Estimates for ideal, clean interfaces

Formula	Method	Remark	Result
body-centered cubic W(100) on a defect chalcopyrite ZnIn2Se4(100) substrate	ML-predicted r2SCAN+rVV10	this method failed a lab check: work of separation	separation work 2.19 J m⁻²
tetragonal TiGa3(112) on an orthorhombic MoGe2(001) substrate	ML-predicted r2SCAN+rVV10	-	separation work 2.98 J m⁻²
R-3m AgScO2(0001) on Pbam Ca2SnO4(010)	ML-predicted r2SCAN+rVV10	-	separation work 2.07 J m⁻²
cubic CsCl(110) on a cubic CdS(110) substrate	ML-predicted r2SCAN+rVV10	-	separation work 0.46 J m⁻²
Fm-3m CoSi2(110) on I4/mcm Ir3Si(110)	ML-predicted r2SCAN+rVV10	-	separation work 5.04 J m⁻²
Rh(001) on top of valentinite-structured Sb2O3(100)	ML-predicted r2SCAN+rVV10	this method failed a lab check: a work of adhesion's change between two substrates	ideal work of separation (W_sep) 1.05 J m⁻²
tetragonal ScPO4(110) on a tetragonal Sr3SiO5(110) substrate	ML-predicted r2SCAN+rVV10	-	separation work 1.22 J m⁻²
P63/mmc La(0001) on P-3m1 MgI2(01-11)	ML-predicted r2SCAN+rVV10	this method failed a lab check: work of separation	separation work 0.83 J m⁻²
cubic LiZn(100) on a tetragonal Ni3P(110) substrate	ML-predicted r2SCAN+rVV10	-	separation work 2.6 J m⁻²
trigonal PtSe2(0001) on a cubic PbSe(100) substrate	ML-predicted r2SCAN+rVV10	this method failed a lab check: work of separation	separation work 0.4 J m⁻²
In(101) on PdSi(011) (MnP structure)	ML-predicted r2SCAN+rVV10	this method has passed no lab check, and failed one on pairs that react	ideal work of separation (W_sep) 1.64 J m⁻²
hexagonal Co(10-11) on a trigonal Sb2Te(0001) substrate	ML-predicted r2SCAN+rVV10	-	separation work 1.58 J m⁻²
P63/mmc Ti(0001) on R-3m RbLuSe2(10-14)	ML-predicted r2SCAN+rVV10	this method failed a lab check: work of separation	separation work 1.29 J m⁻²
hexagonal Ru(0001) on a B2 NdZn(110) substrate	ML-predicted r2SCAN+rVV10	-	separation work 3.54 J m⁻²
I4/mcm Nb5Ge3(110) on Pm-3n V3Sb(100)	ML-predicted r2SCAN+rVV10	-	separation work 4.13 J m⁻²
cubic LaSn3(100) on a tetragonal ZrSiS(001) substrate	ML-predicted r2SCAN+rVV10	-	separation work 1.07 J m⁻²
W5Si3-type V5Si3(101) on a rhombohedral Ni3Se2(11-20) substrate	ML-predicted r2SCAN+rVV10	-	separation work 4.24 J m⁻²
tetragonal YPO4(110) on an orthorhombic As2SO6(001) substrate	ML-predicted r2SCAN+rVV10	-	separation work 0.46 J m⁻²
cubic NaCl(100) on a C-type Lu2Si2O7(110) substrate	ML-predicted r2SCAN+rVV10	-	separation work 0.56 J m⁻²
hexagonal Be(10-10) on a trigonal CaMg2Bi2(0001) substrate	ML-predicted r2SCAN+rVV10	this method failed a lab check: work of separation	separation work 1.2 J m⁻²
hexagonal MnAs(10-10) on a MgCu2-type HfMo2(100) substrate	ML-predicted r2SCAN+rVV10	-	separation work 3.14 J m⁻²
cubic PtAl(100) on a fcc Cu(100) substrate	ML-predicted r2SCAN+rVV10	-	separation work 3.25 J m⁻²
hexagonal MnAs(10-10) on an orthorhombic Ag2BaSnS4(001) substrate	ML-predicted r2SCAN+rVV10	this method failed a lab check: work of separation	separation work 0.66 J m⁻²
Hf(0001) on top of Al2O3(0001) (corundum type)	ML-predicted r2SCAN+rVV10	this method failed a lab check: a work of adhesion's change between two substrates	ideal work of separation (W_sep) 1.85 J m⁻²
cubic LaMg2(100) on a hexagonal TaB2(10-12) substrate	ML-predicted r2SCAN+rVV10	-	separation work 3.51 J m⁻²
L12 TmIn3(110) on a tetragonal NaMgAs(001) substrate	ML-predicted r2SCAN+rVV10	this method failed a lab check: work of separation	separation work 0.78 J m⁻²
cubic CsPbF3(100) on a cubic GaP(100) substrate	ML-predicted r2SCAN+rVV10	-	separation work 0.63 J m⁻²
NaCl-type LiI(100) on a marcasite-type OsSb2(101) substrate	ML-predicted r2SCAN+rVV10	-	separation work 0.45 J m⁻²
tetragonal Ba2Nb5O9(001) on a rhombohedral Pt3Te4(0001) substrate	ML-predicted r2SCAN+rVV10	-	separation work 1.09 J m⁻²
Fm-3m Fe3Al(110) on I41/amd Sn(101)	ML-predicted r2SCAN+rVV10	-	separation work 2.48 J m⁻²
cubic V3Si(100) on a cubic CaO(100) substrate	ML-predicted r2SCAN+rVV10	this method failed a lab check: work of separation	separation work 1.65 J m⁻²
Ag(111) on top of orthorhombic perovskite-structured YAlO3(100)	ML-predicted r2SCAN+rVV10	this method failed a lab check: a work of adhesion's change between two substrates	ideal work of separation (W_sep) 0.9 J m⁻²